{"formula": "FrS2O6", "sg": "C2/m", "xc": "ML-r²SCAN", "electronic part of the relative permittivity (εel)": 2.36}